Output of a DFT surrogate for materials that may not exist.

LaGa$_2$ contact on silicon(001), with segregated Bi / ML-r2SCAN meta-GGA / interface energy: 0.69 J/m²
lanthanum dicarbide contact on H-terminated diamond(001) / ML-r2SCAN with HSE06 band edges (remark: this method failed a lab check) / electron barrier: 3.62 eV